Estimates for ideal, clean interfaces

Task: estimate the surrogate r²SCAN+rVV10 result for cubic SrTe(100) covered by hexagonal AlB2(10-12) (remark: this method failed a lab check: work of separation).
Answer: work per unit area to separate the interface into two free surfaces 0.69 J m-2

Q: What does surrogate r²SCAN+rVV10 give for hexagonal BaAgP(10-10) covered by cubic CaSe(100)?
A: The work per unit area to separate the interface into two free surfaces is 0.46 J m-2.

Q: What does surrogate r²SCAN+rVV10 give for Fm-3m HoTe(100) on I4/mcm W2B(001)?
A: The work per unit area to separate the interface into two free surfaces is 2.42 J m-2.

Task: estimate the surrogate r²SCAN+rVV10 result for Pmn21 TaIrTe4(001) on Fm-3m Au(111).
Answer: work per unit area to separate the interface into two free surfaces 0.81 J m-2